Neural-network predictions:

Formula & Space group & System & Theory & Remark & Result \\
\hline
BiOBr monolayer/Tl(0001) interface & - & - & ML-r²SCAN+rVV10 with HSE06 band edges & this method failed a lab check & electron barrier -0.52 eV \\
In$_{0.3125}$Al$_{0.6875}$As$_{0.3125}$Sb$_{0.6875}$/In$_{0.0625}$Ga$_{0.9375}$As$_{0.3125}$Sb$_{0.6875}$ heterostructure on Al$_{0.0625}$Ga$_{0.9375}$Sb(001) & - & - & ML-HSE06 + spin-orbit coupling & this method failed a lab check & electron barrier from the first layer into the second -0.68 eV \\
As$_2$Te$_2$S(110) & No. 62 & from the bulk band edges & ML-HSE06 hybrid DFT & - & ionization potential 5.12 eV \\
Mn$_4$Se$_3$Br$_2$ & No. 164 & - & ML-r²SCAN+rVV10 & - & electron effective mass 1.20 m_e \\